GeSe₃S (P3₁, No. 144)
functional: ML-HSE06 hybrid DFT
estimated bandgap: 2.03 eV

Sc2Au4ZnAl (Pmma)
functional: ML-r2SCAN meta-GGA
shear modulus of elasticity: 31.4 GPa

Ca₂SiO₄(100) [Pnma] on PdCoO₂(011̄2) [R3̄m]
functional: ML-r2SCAN+rVV10
remark: this method failed a lab check
work of separation per unit area: 0.95 J m⁻²

Ta₃Mo₃N₄(001) slab (P4mm, No. 99)
functional: ML-r2SCAN meta-GGA
specific surface energy: 1.49 J m⁻²

CuSnH₃₀C₃₂O₈ (Pmc2₁, No. 26), at 300 K
functional: ML-r2SCAN+rVV10
k_L (no isotope scattering): 1.91 W/m·K

Ac₃Cd₆Sb₉Te₂₂Se₂ (C2/m, No. 12)
functional: ML-r2SCAN+rVV10
hole effective mass: 0.48 m_e

a-(MgO)₀.₄₉₄(SiO₂)₀.₃₅₆(La₂O₃)₀.₁₄₉
functional: an ML model of a learned potential
mass density ρ_m: 4.01 g/cm^3

Ti5Al4C7 (R-3m), (01-12) surface
functional: an ML model of the study of adsorption in HSE06 (starting from r2SCAN's structures)
DFT-HSE06 adsorption energy of atomic hydrogen: -0.97 eV